{"compound": "ScMn₃In₄Rh₈", "space_group": "Imm2", "method": "ML-r²SCAN", "room-temperature resistivity [micro-ohm cm]": 20}
{"compound": "Ac₃SnTe", "space_group": "Pm-3m", "method": "ML-r²SCAN", "room-temperature resistivity [micro-ohm cm]": 44}
{"compound": "Li₃Ce₁₂Sn₁₆Bi", "space_group": "P2₁/c", "method": "ML-r²SCAN", "room-temperature resistivity [micro-ohm cm]": 132}
{"compound": "ScCu5", "space_group": "P6/mmm", "method": "ML-r²SCAN", "room-temperature resistivity [micro-ohm cm]": 10}
{"compound": "InSb₂Te₄", "space_group": "R-3m", "method": "ML-r²SCAN", "room-temperature resistivity [micro-ohm cm]": 167}
{"compound": "VCrP₄", "space_group": "Cm", "method": "ML-r²SCAN", "room-temperature resistivity [micro-ohm cm]": 69}
{"compound": "Al2Ga", "space_group": "I4/mmm", "method": "ML-r²SCAN", "room-temperature resistivity [micro-ohm cm]": 5}
{"compound": "BaLi₃SiNi₉Pt₂", "space_group": "P-62m", "method": "ML-r²SCAN", "room-temperature resistivity [micro-ohm cm]": 24}
{"compound": "MgFeCo₂C", "space_group": "P4/mmm", "method": "ML-r²SCAN", "room-temperature resistivity [micro-ohm cm]": 31}
{"compound": "CePS", "space_group": "Pnma", "method": "ML-PBEsol", "room-temperature resistivity [micro-ohm cm]": 70}
{"compound": "Ni₃PtGa₄", "space_group": "R3", "method": "ML-r²SCAN", "room-temperature resistivity [micro-ohm cm]": 24}
{"compound": "Ti₂V₃Si₄", "space_group": "P2₁/c", "method": "ML-PBEsol", "room-temperature resistivity [micro-ohm cm]": 41}
{"compound": "Ce₂Nd₃Bi₁₀", "space_group": "Cmce", "method": "ML-r²SCAN", "room-temperature resistivity [micro-ohm cm]": 59}
{"compound": "Nb3Ge2", "space_group": "P4/mbm", "method": "ML-r²SCAN", "room-temperature resistivity [micro-ohm cm]": 63}
{"compound": "Ca2Hf3Nb4C8", "space_group": "P3m1", "method": "ML-PBEsol with spin–orbit coupling", "room-temperature resistivity [micro-ohm cm]": 69}
{"compound": "Hf₆Ga₂SnN₃", "space_group": "Pm", "method": "ML-r²SCAN", "room-temperature resistivity [micro-ohm cm]": 30}
{"compound": "Ni2Sc3B2N3", "space_group": "I4/mmm", "method": "ML-r²SCAN", "room-temperature resistivity [micro-ohm cm]": 25}
{"compound": "Er₃ScNi₁₂B₂", "space_group": "Pma2", "method": "ML-PBEsol with spin–orbit coupling", "room-temperature resistivity [micro-ohm cm]": 31}
{"compound": "CaSc₈Si₉", "space_group": "Cmcm", "method": "ML-PBEsol", "room-temperature resistivity [micro-ohm cm]": 43}
{"compound": "Sc2AlSi2", "space_group": "Immm", "method": "ML-r²SCAN", "room-temperature resistivity [micro-ohm cm]": 20}
{"compound": "Mg2Al3FeCo4", "space_group": "P4/mmm", "method": "ML-r²SCAN", "room-temperature resistivity [micro-ohm cm]": 17}
{"compound": "Y₃Si₂", "space_group": "P4/mbm", "method": "ML-r²SCAN", "room-temperature resistivity [micro-ohm cm]": 85}
{"compound": "MgRh₂Sb", "space_group": "Pmmm", "method": "ML-r²SCAN", "room-temperature resistivity [micro-ohm cm]": 16}
{"compound": "SmNi₂In₂", "space_group": "I4/mmm", "method": "ML-PBEsol", "room-temperature resistivity [micro-ohm cm]": 20}